Q: What does ML-r2SCAN and r2SCAN+rVV10 give for hexagonal Ho3CuSiS7 (space group P6_3)?
A: The electronic dielectric constant is 6.87.

Task: estimate the ML-r2SCAN result for CdSeO3 (space group Pnma).
Answer: high-frequency dielectric constant ε∞ (r2SCAN) 3.89

Task: estimate the ML-r2SCAN and HSE06 result for CaBe3V8Cu4O28 (space group P-1).
Answer: electronic dielectric constant 3.87

Task: estimate the ML-HSE06 result for tetragonal SrSnSi2O7 (space group I4/m).
Answer: electronic dielectric constant 2.90